Machine-learning estimates, not calculations

NaCl-type thorium monoselenide (100) on top of cubic germanium telluride (100); ML-r²SCAN+rVV10 (remark: this method failed a lab check: work of separation); ideal work of separation (W_sep) 1.64 J m⁻²
cubic HfRu(110) on top of orthorhombic Pd3Te2(010); ML-r²SCAN+rVV10; ideal work of separation (W_sep) 3.05 J m⁻²
orthorhombic nickel germanide (001) on top of cubic calcium(111); ML-r²SCAN+rVV10; ideal work of separation (W_sep) 2.36 J m⁻²
cubic ZrIr3(110) on top of monoclinic Hf2Te(001); ML-r²SCAN+rVV10; ideal work of separation (W_sep) 3.33 J m⁻²
rhombohedral RbErS2(0001) on top of cubic yttrium nitride (100); ML-r²SCAN+rVV10; ideal work of separation (W_sep) 0.17 J m⁻²
Fm-3m Ni(111) on Fm-3m NbC(100); ML-r²SCAN+rVV10; ideal work of separation (W_sep) 3.11 J m⁻²
tetragonal Cr5B3(001) on top of trigonal CaMg2As2(0001); ML-r²SCAN+rVV10 (remark: this method failed a lab check: work of separation); ideal work of separation (W_sep) 2.13 J m⁻²
tetragonal CoPt(001) on top of tetragonal tantalum tetratelluride (100); ML-r²SCAN+rVV10; ideal work of separation (W_sep) 1.85 J m⁻²